Rough figures, taken from calculations and perturbed at random

| compound | symmetry | case | method | remark | result |
|---|---|---|---|---|---|
| 3C-SiC | - | 0 state of interstitial Ni | approximate r2SCAN | - | diffusion barrier (in all three dimensions) 2.72 eV |
| In2O3 | Ia-3 | Sc migration by the vacancy mechanism, bixbyite, on In's site, paired with a vacancy of In, charge -3 | approximate r2SCAN | - | rate-limiting migration barrier (in all three dimensions) 2.23 eV |
| α-Al2O3 | - | 0 state of Ar interstitial | approximate r2SCAN | The lowest form's or the saddle's largest moves, in the smaller cell and then in HSE06, add up to over 0.8 Å, so HSE06's value is less sure | diffusion barrier (within the (0 0 1) plane) 1.17 eV |
| HfSiO4 | - | interstitially diffusing Ar with charge 0, zircon-type | approximate r2SCAN | - | diffusion barrier (along [0 0 1]) 0.29 eV |